Estimated by a model fitted to DFT

[ML-predicted r2SCAN+rVV10] Fe3Al(100) (Fm-3m)/Bi2O2Se(103) (I4/mmm) stack (remark: this method failed a lab check: work of separation): interfacial work of separation = 2.05 J m⁻²
[ML-predicted r2SCAN+rVV10] Ta5B6(010) (Cmmm)/ZrRu(111) (Pm-3m) stack: interfacial work of separation = 5.39 J m⁻²
[ML-predicted r2SCAN+rVV10] NaTmS2(10-14) (R-3m)/IrP3(100) (Im-3) stack: interfacial work of separation = 0.92 J m⁻²
[ML-predicted r2SCAN+rVV10] HoTl(110) (Pm-3m)/Ti6O(10-10) (P-31c) stack: interfacial work of separation = 2.89 J m⁻²
[ML-predicted r2SCAN+rVV10] Cu(111) (Fm-3m)/Rb2Se(111) (Fm-3m) stack (remark: this method failed a lab check: work of separation): interfacial work of separation = 0.38 J m⁻²
[ML-predicted r2SCAN+rVV10] RbTbSe2(10-11) (R-3m)/Li2Te(111) (Fm-3m) stack: interfacial work of separation = 0.4 J m⁻²
[ML-predicted r2SCAN+rVV10] Pm-3m SmRh(110) on Pm-3m PrMg(111): interfacial work of separation = 2.27 J m⁻²
[ML-predicted r2SCAN+rVV10] ZrSi(010) (Cmcm)/Ga2AsP(100) (P-4m2) [zincblende (110)] stack (remark: this method failed a lab check: work of separation): interfacial work of separation = 1.34 J m⁻²
[ML-predicted r2SCAN+rVV10] Fd-3m YIr2(111) on Pm-3m MgAg(100): interfacial work of separation = 2.77 J m⁻²
[ML-predicted r2SCAN+rVV10] TaAs2(20-1) (C2/m)/NbN(100) (Fm-3m) stack: interfacial work of separation = 1.64 J m⁻²
[ML-predicted r2SCAN+rVV10] PtTe(0001) (R-3m)/CuRhO2(01-12) (R-3m) stack (remark: this method failed a lab check: work of separation): interfacial work of separation = 1.04 J m⁻²
[ML-predicted r2SCAN+rVV10] IrGe(001) (Pnma)/Ge2ON2(110) (Cmc21) stack (remark: this method failed a lab check: work of separation): interfacial work of separation = 2.25 J m⁻²
[ML-predicted r2SCAN+rVV10] Im-3m Ta(100) on I41/amd TbVO4(110) (remark: this method failed a lab check: work of separation): interfacial work of separation = 2.45 J m⁻²
[ML-predicted r2SCAN+rVV10] Ti3Al(20-21) (P63/mmc)/SrMg(111) (Pm-3m) stack: interfacial work of separation = 2.06 J m⁻²
[ML-predicted r2SCAN+rVV10] Ag2BaGeS4(110) (I-42m)/AgScSe2(10-12) (P-3m1) stack: interfacial work of separation = 0.87 J m⁻²
[ML-predicted r2SCAN+rVV10] Pnma MoGe2(101) on Cmcm ZrGe2(010): interfacial work of separation = 2.6 J m⁻²
[ML-predicted r2SCAN+rVV10] YGe(010) (Cmcm)/V6C5(0001) (P3112) stack: interfacial work of separation = 3.28 J m⁻²
[ML-predicted r2SCAN+rVV10] Pm-3m HfRu(100) on R-3m HgIn(10-14): interfacial work of separation = 3.28 J m⁻²
[ML-predicted r2SCAN+rVV10] Nb4O5(100) (P42/nmc)/Pd2Ge(10-10) (P-62m) stack: interfacial work of separation = 3.2 J m⁻²
[ML-predicted r2SCAN+rVV10] C2/m MgV2O6(001) on Fdd2 PdF4(100): interfacial work of separation = 0.74 J m⁻²
[ML-predicted r2SCAN+rVV10] RuAl(100) (Pm-3m)/HfSe3(10-1) (P21/m) stack (remark: this method failed a lab check: work of separation): interfacial work of separation = 3.28 J m⁻²
[ML-predicted r2SCAN+rVV10] YSi(001) (Cmcm)/YPd3(110) (Pm-3m) stack: interfacial work of separation = 3.42 J m⁻²
[ML-predicted r2SCAN+rVV10] Co(100) (Fm-3m)/Fe3Si(100) (Fm-3m) stack: interfacial work of separation = 5.02 J m⁻²
[ML-predicted r2SCAN+rVV10] CuAu(001) (P4/mmm)/WB2(10-12) (P63/mmc) stack: interfacial work of separation = 3.81 J m⁻²
[ML-predicted r2SCAN+rVV10] Zn(0001) on an AlPO4(10−12) (berlinite structure) substrate (remark: this method failed a lab check: a work of adhesion's change between two substrates): interfacial work of separation = 0.28 J m⁻²
[ML-predicted r2SCAN+rVV10] TiN(100) (Fm-3m)/Mg2SiO4(100) (Pnma) stack (remark: this method failed a lab check: work of separation): interfacial work of separation = 1.17 J m⁻²
[ML-predicted r2SCAN+rVV10] I-43d Y2C3(100) on Pm-3m ErMg(100): interfacial work of separation = 2.66 J m⁻²
[ML-predicted r2SCAN+rVV10] P-6m2 MoP(10-11) on Pm-3m TmMg(110): interfacial work of separation = 3.39 J m⁻²
[ML-predicted r2SCAN+rVV10] P4/nmm LaCuOSe(100) on P4mm BaTiO3(210): interfacial work of separation = 1.7 J m⁻²
[ML-predicted r2SCAN+rVV10] RbO(011) (Immm)/KDyS2(10-11) (R-3m) stack: interfacial work of separation = 0.47 J m⁻²
[ML-predicted r2SCAN+rVV10] Y2GeO5(20-1) (C2/c)/YOF(0001) (R-3m) stack: interfacial work of separation = 1.18 J m⁻²
[ML-predicted r2SCAN+rVV10] PdCoO2(0001) (R-3m)/Sb2Te3(0001) (R-3m) stack (remark: this method failed a lab check: work of separation): interfacial work of separation = 2.38 J m⁻²